Output of a DFT surrogate for materials that may not exist (not simulated directly):

crystal; space group; system; method; remark; result
K4MgP2; R-3m; neutral Mg vacancy, Mg-rich; ML-r²SCAN+rVV10; -; formation energy E_f 2.53 eV
CsK3Rb2Ge3S6; P-1, no. 2; -; ML-HSE06; -; ε_inf 3.81
MgHg2CdSe4; I-42m; interstitial Li; an ML model of the study of a defect (r²SCAN+rVV10, against HSE06's band edges); further charges may be stable; energy of formation of the defect with the Fermi energy at the gap centre, in the growth limit that favours it -0.08 eV
Cu3CoPd2; P-3m1, no. 164; (11-20) facet; ML-r²SCAN; -; workfunction 4.84 eV